Machine-learning estimates, not calculations

crystal; functional; remark; result
CsCl-type HoRh (100) on a hexagonal Ti (0001) substrate; ML-estimated r²SCAN+rVV10; -; work of separation per unit area 4.79 J/m2
L12 TmIn3 (100) on a rhombohedral Y2C (10-14) substrate; ML-estimated r²SCAN+rVV10; -; work of separation per unit area 1.96 J/m2
CrB-type NiB (010) on a cubic Cs2PbCl6 (100) substrate; ML-estimated r²SCAN+rVV10; this method failed a lab check: work of separation; work of separation per unit area 0.24 J/m2
Zn(0001) on V2O5(001) (shcherbinaite structure); ML-estimated r²SCAN+rVV10; this method failed a lab check: a work of adhesion's change between two substrates; interface separation energy 0.66 J/m2